Q: What does ML-r²SCAN give for monoclinic Li₇V₈B₁₈F₂ (Cm)?
A: The reflectance (450 nm) is 41.9 %.

Q: What does ML-r²SCAN give for tetragonal Yb₂YAl₃Co₂Hg (P4mm)?
A: The reflectance (450 nm) is 51.3 %.

Task: estimate the ML-r²SCAN result for Sc3TiGe4Ir4 (Ibca).
Answer: reflectance (450 nm) 47.2 %

Task: estimate the ML-r²SCAN result for Ca8AcNi5Bi2Rh (C2/m).
Answer: reflectance (450 nm) 45.6 %